Estimates, from a fitted model

# ML-estimated band gap [electron volts]; ML-estimated bulk modulus [GPa]
NaInPb2O6: 2.2 116
BiIn₆Te₁₀: 0.79 25.2
Fe0.81Sb1.19O4: 2.0 196
Cu₃K₂O₁₄Si₅: 3.2 51
CuS₂Zn: 1.5 80
O₉Ta₂W₂: 1.2 224
Br₄CuH₈N₂: 2.2 16.1
Bi₂Cl₁₂CuRb₄: 2.0 18.0
GaO₅Sr₂Y: 5.1 113
Mn₀.₆Co₀.₄Se: 1.3 46.6
P63/mmc Mo0.93Co0.07S2: 1.7 55
AgErS₂: 2.5 65
GaKS₂: 3.7 31.5
Fe₃HO₁₄Sc₇: 2.7 163
Br₂Cl₄Rb₂Ti: 1.9 14.6
Ba0.7Li2Ca0.3SnS4: 2.9 38.7
LiLuS₈W₃: 1.1 78
CrCl₀.₈F₁.₂: 3.6 33.3
Mg0.8Zn0.2Te: 3.0 40.4
Eu2IClO2: 2.2 49.0
Na₂Sn₂Te₆Zn: 1.1 19.0
PtS₅Zr₂: 1.3 51
In₀.₉₂Ni₀.₀₈TaO₄: 4.6 204
O₇SiWZn₂: 4.1 100
Ge₀.₀₈Ca₀.₉₂Se: 3.3 53
CdSe₄SiSr: 2.9 38.6
Ag₂Lu₂S₆Si: 2.7 67
P-3m1 Zr₀.₉Ge₀.₁S₂: 1.8 39.7
Rb4CdSb2: 1.2 13.2
CsSnCl₂.₇₈Br₀.₂₂: 2.6 19.9
K3AgS0.2Te1.8O8: 3.2 54
NiC2(ON)2: 3.4 37.9